These calculated values have been blurred a little, so none is exact

| compound | space group | case | method | remark | result |
|---|---|---|---|---|---|
| α-quartz SiO2 | - | F at an interstitial site (F_{i}) | approximate HSE | F_i can rearrange into a lower defect | (0/−1) level relative to the valence band maximum 2.19 eV |
| hexagonal GaN | - | defect pair of a Ca dopant on a Ga site and a Mn dopant on a Ga site (Ca_{Ga}–Mn_{Ga}) | approximate HSE | - | (+1/0) level relative to the valence band maximum 0.63 eV |
| B1 MgO | - | defect pair of a N dopant on an O site and H at an interstitial site (N_{O}–H_{i}) | approximate HSE | N_O–H_i(+4) may not be converged | (+4/+1) level relative to the valence band maximum 0.12 eV |
| 2H-WSe2 | - | defect pair of a Mo dopant on a W site and H at an interstitial site (Mo_{W}–H_{i}) | approximate HSE | - | (+1/0) level relative to the valence band maximum 0.48 eV |
| zinc-blende GaAs | F-43m | Be on Ga's site next to Ga on As's site | approximate HSE | at or just beyond a band edge in HSE06 | (−2/−3) level relative to the valence band maximum 1.77 eV |
| 4H-SiC | P63mc | F on C's site | approximate HSE | - | (0/−1) level relative to the valence band maximum 2.31 eV |
| hexagonal BN | - | defect pair of a Si dopant on a B site and a N vacancy (Si_{B}–V_{N}) | approximate HSE | Si_B–v_N(0) has rearranged away from the named sites | (0/−1) level relative to the valence band maximum 4.02 eV |
| hexagonal La2O3 | - | defect pair of a N dopant on an O site and a Zr dopant on a La site (N_{O}–Zr_{La}) | approximate HSE | the host may rearrange around N_O–Zr_La(+6); N_O–Zr_La(+6) may not be converged; the host may rearrange around N_O–Zr_La(+5); N_O–Zr_La(+5) may not be converged | (+6/+5) level relative to the valence band maximum 1.52 eV |
| β-Si3N4 | - | defect pair of a Ge dopant on a Si site and a Mg dopant on a Si site (Ge_{Si}–Mg_{Si}) | approximate HSE | Ge_Si–Mg_Si(-2) is lower with its parts further apart | (−1/−2) level relative to the valence band maximum 1.73 eV |
| bixbyite In2O3 | Ia-3 | defect pair of a N dopant on an O site and F at an interstitial site (N_{O}–F_{i}) | approximate HSE | N_O–F_i can rearrange into a lower defect | (−1/−2) level relative to the valence band maximum 2.15 eV |
| monoclinic Ga2O3 | - | defect pair of a Fe dopant on a Ga site and a N dopant on an O site (Fe_{Ga}–N_{O}) | approximate HSE | - | (0/−1) level relative to the valence band maximum 2.57 eV |
| cubic CdTe | - | defect pair of an Ag dopant on a Cd site and a Cd vacancy (Ag_{Cd}–V_{Cd}) | approximate HSE | Ag_Cd–v_Cd(-3) is lower with its parts further apart; Ag_Cd–v_Cd can rearrange into a lower defect | (−2/−3) level relative to the valence band maximum 1.21 eV |
| alpha-Al2O3 | - | defect pair of a La dopant on an Al site and interstitial O (La_{Al}–O_{i}) | approximate HSE | - | (+1/0) level relative to the valence band maximum 1.23 eV |
| zinc-blende SiGe | F-43m | interstitial H next to interstitial O, an ordered alloy | approximate HSE | - | (+1/−1) level relative to the valence band maximum 0.9 eV |